{"formula": "MoSi₂N₄ monolayer/Sb(011̄2) interface", "xc": "ML-r2SCAN+rVV10", "work of separation without relaxation [J m-2]": 0.3}
{"formula": "Ni₂CoMoO₆", "sg": "I4/mmm", "xc": "ML-HSE06", "electronic dielectric constant": 5.7}
{"formula": "Er₅(BO₃)₂F₉", "sg": "C2/c", "xc": "ML-r2SCAN", "effective mass of a hole (m*_h) [m0]": 8}
{"formula": "amorphous SiO2/HfO2 with an oxide layer of 50% Ho and 50% Nb", "xc": "ML-r2SCAN", "remark": "a learned potential made the glass; this method failed a lab check; the HfO2 is largely crystalline", "Vth change [V]": -0.15}